ML-r2SCAN gives Hf2BiSbPt2 in F-43m a largest shear thickness coupling k2 of 0.1 %.